ML-r2SCAN predicts that Be3SiW2 in Cmcm, #63 has a bulk modulus of 237 GPa.